NdAsO4 [P21/c] by ML-r²SCAN+rVV10 -> vibrational free energy (50 K) 71 meV/atom
Hf2IrPdP2 [P-6m2] by ML-DFT-r2SCAN -> longitudinal sound speed 4.8 km/s
rhodium(001)/TaN-terminated ε-TaN-structured tantalum nitride (0001) interface by ML-r²SCAN+rVV10 -> spacing 1.9 Å
Ba3LaMg9Mn4Ni3 [Pnma] by ML-DFT-r2SCAN -> magnon bandwidth 107 meV
Be4ZrN4 [C2/c] by ML-DFT-r2SCAN -> magnetic moment 0.00 μB per atom
RbPaO3 [P4] by ML-r²SCAN shifted to the HSE06 gap -> predicted onset above band gap 0.52 eV
Sc5Pt4Sn [P4/mmm] by ML-DFT-r2SCAN -> plasmonic quality −ε1/ε2 at 633 nm 0.5
Na2Mn2OSe2 [Cm], 300 K by ML-r²SCAN+rVV10 -> tunnelling percent of conductivity 8
C4H10N4O2 [P-1] by ML-r²SCAN+rVV10 -> electron density of states mass 6 m_e
PbSrYMoO6 [P-1] by ML-r²SCAN+U -> transverse sound speed 2.9 km/s
YPu4AlSi4 [Immm] by ML-DFT-r2SCAN -> reflectance (450 nm) 45 %
Pa2O4Se [R-3m] by ML-r²SCAN with spin–orbit coupling -> conduction spin splitting 0 meV
aluminum niobate [Cmcm], 300 K by ML-DFT-r2SCAN -> tunnelling percent of conductivity 3
Ca4Hf6Co2SiGe7 [I-4m2] by ML-DFT-r2SCAN -> largest spin moment within a sphere 1.1 μB
FeTi2Sc3 [P-3m1] by ML-DFT-r2SCAN -> largest atomic moment 2.1 μB
HfSc2TaSi3Ru5 [R-3m] by ML-DFT-r2SCAN -> reflectance (550 nm) 50 %
K3Ca9YBi4Te12 [Cc] by ML-r²SCAN+rVV10 -> gap slope with pressure -51 meV/GPa
Pt3AgZn2 [P4/mmm] by ML-DFT-r2SCAN -> density 15 g/cm³
Sr2Ru2Cu [C2/c] by ML-DFT-r2SCAN -> absorption of a small sphere in water (400 to 700 nm) 15 μm²/μm³
Sc4Cu4Sn3Ge [P-1] by ML-DFT-r2SCAN -> states at the Fermi level 0.27 per eV per atom
lutetium orthovanadate [C2/c], O_i defect, at the allowed chemical potentials that minimize its formation energy by ML-r²SCAN with HSE06 band edges (remark: further charges may be stable) -> formation energy with Fermi level at valence band top (charge -1) 6.0 eV
Mg4RhPt2 [R-3m] by ML-DFT-r2SCAN -> interband ε2 (0.5 eV) 57
C13H18N2O7 [P1] by ML-r²SCAN+rVV10 shifted to the HSE06 gap -> refractive index at 589 nm 1.7
TiMg6Al6 [Imm2] by ML-DFT-r2SCAN -> hydrostatic bulk modulus 63 GPa
TiFe4Ir [F-43m] by ML-DFT-r2SCAN -> Debye temperature 437 K
CaZn2F6 [P42/mnm] by ML-DFT-r2SCAN -> electron Frohlich coupling 3.7
CaAu2SiGe [P4/nmm] by ML-DFT-r2SCAN -> interband ε2 (0.5 eV) 43
Ba2CuScO4 [P4/mmm] by ML-r²SCAN shifted to the HSE06 gap -> birefringence at long wavelengths 0.06
Pmc21 InGaN2(100) [wurtzite (11-20)] on C2/c Y2MoO6(100) by ML-r²SCAN+rVV10 -> shortest distance across 1.9 Å
Fe5Te2Sb2 [P42/m] by ML-DFT-r2SCAN -> lead of parallel spins over the best other order 8 meV per magnetic atom
copper(001)/thorium dioxide (110) interface by ML-r²SCAN+rVV10 (remark: this method failed a lab check) -> contact angle 118 degrees
TlDyS2 [R-3m], 300 K by ML-r²SCAN+rVV10 -> frequency below which heat is carried (90%) 168 cm-1